Calculated results with some random noise added

[approximate HSE06] alpha-Al2O3 (space group R-3c), vacancy on the Al sublattice next to Si substituting for Al (remark: Si_Al–v_Al(-4) may not be converged; Si_Al–v_Al can rearrange into a lower defect): trap level Et − Ev (−2/−4) = 7.83 eV
[approximate HSE06] HfO2 (space group Pca21), Mg on Hf's site next to Zr on Hf's site (remark: the host may rearrange around Mg_Hf–Zr_Hf(+1); the host may rearrange around Mg_Hf(+1)): pairing energy (Fermi level at the host's own trapped hole's level, energy cost of separating the pair) = 0.46 eV
[approximate HSE06] 4H-SiC (space group P63mc), interstitial O next to B substituting for Si (remark: B_Si–O_i can rearrange into a lower defect): trap level Et − Ev (0/−1) = 1.46 eV
[approximate HSE06] anatase TiO2, vacancy on the Ti sublattice next to Nb substituting for Ti (remark: the host may rearrange around Nb_Ti–v_Ti(0); the host may rearrange around v_Ti(0)): pairing energy (neutral pair from neutral constituents, energy cost of separating the pair) = 2.12 eV
[approximate HSE06] wurtzite GaN (space group P63mc), C on Ga's site next to Mg on Ga's site: pairing energy (EF = Ev + Eg/2, energy cost of separating the pair) = 0.32 eV
[approximate HSE06] ordered Hf0.5Zr0.5O2 (space group Pc), interstitial H, an ordered alloy: trap level Et − Ev (+1/−1) = 4.09 eV
[approximate HSE06] 2H-MoS2, Ta substituting for Mo next to N substituting for S: trap level Et − Ev (0/−1) = 0.74 eV
[approximate HSE06] m-ZrO2, La substituting for Zr next to Ga substituting for Zr: pairing energy (n-type limit, EF = Ec, energy cost of separating the pair) = 0.51 eV
[approximate r2SCAN] C (space group Fd-3m), Cl migration by the interstitial mechanism, diamond-cubic, charge -1 (remark: The program warned of excitonic_instability at the lowest form or on the highest hop, so an electronic state may not be the lowest; At the highest saddle the closed shell isn't the lowest electronic state; If the spin changes on the way, to 2 unpaired electrons, the barrier in r2SCAN could be as low as 2.56 eV; If the spin changes on the way, to 2 unpaired electrons, the barrier in HSE06 could be as low as 2.89 eV): 3D migration barrier = 2.75 eV
[approximate HSE06] c-Si, In substitutional next to a Ga substitutional: pairing energy (neutral pair from neutral constituents, energy cost of separating the pair) = 0.78 eV